{"formula": "Pt3Sn(111) on BaO(001) (rock salt structure)", "xc": "ML-r2SCAN+rVV10 with HSE06 band edges", "electron barrier [eV]": 1.70}
{"formula": "ScBi₃Zn₂(21-30)", "sg": "P6/mmm", "xc": "ML-r2SCAN", "work function [eV]": 4.14}
{"formula": "SrTa₃Se₆", "sg": "P6₃/mmc", "xc": "ML-r2SCAN+rVV10", "formation energy [eV/atom]": -1.24}
{"formula": "ZrC/3C-SiC(110)", "xc": "ML-r2SCAN with HSE06 band edges", "remark": "this method failed a lab check", "electron barrier [eV]": 0.47}
{"formula": "melt-quenched amorphous B₁₉Ga₂₅N₅₆", "xc": "ML-r2SCAN", "remark": "a learned potential made the glass; the modulus is about 15% above a fully relaxed glass's", "Young's modulus [GPa]": 127}
{"formula": "MnFe₃", "sg": "Pmm2", "xc": "ML-r2SCAN", "plasma energy in r2SCAN [eV]": 4.83}
{"formula": "Nb₆IrAu(210)", "sg": "Pm-3", "xc": "ML-r2SCAN", "work function [eV]": 4.14}
{"formula": "ScSbS₃", "sg": "R-3m", "xc": "ML-r2SCAN+rVV10", "mean lattice thermal conductivity with one isotope of each element at 300 K by the Boltzmann equation in r2SCAN [W/(m K)]": 3.8}
{"formula": "melt-quenched amorphous In₀.₄₈Ga₀.₃₄Sn₀.₁₈O₁.₅₉", "xc": "ML-r2SCAN+rVV10", "remark": "a learned potential made the glass", "Young's modulus [GPa]": 115}
{"formula": "Sr₂Bi₆Ge₃", "sg": "Pbca", "xc": "ML-r2SCAN", "estimated band gap [eV]": 0.00}
{"formula": "a-SrO₀.₆₁N₀.₂₆ on WSe₂ monolayer", "xc": "ML-r2SCAN with hybrid band edges", "remark": "a learned potential made the glass; this method failed a lab check", "electron barrier [eV]": 1.28}
{"formula": "ordered In₀.₅Al₁.₅O₃(10-11)", "sg": "P6₃mc", "xc": "ML-r2SCAN", "surface energy [J/m2]": 1.53}
{"formula": "ordered BeSe₀.₅S₀.₅", "sg": "Pna2₁", "case": "P-for-S substitution", "xc": "an ML model of the study of a defect (r2SCAN, against HSE06's band edges, with one trapped carrier's self-interaction removed)", "remark": "further charges may be stable", "defect's formation energy in mid-gap, under the growth that favours it [eV]": 0.25}
{"formula": "melt-quenched amorphous Si₀.₄₅Ba₀.₃Zr₀.₂₅OxNy (N/(N+O) = 0.06)", "xc": "ML-r2SCAN+rVV10", "remark": "a learned potential made the glass", "Young's modulus [GPa]": 68}
{"formula": "Ge₂CPd", "sg": "Fm-3m", "xc": "ML-r2SCAN", "formation energy [eV/atom]": 0.26}
{"formula": "BaPuZn₂Mo₄O₁₁", "sg": "Pc", "xc": "ML-r2SCAN+U", "formation energy [eV/atom]": -2.28}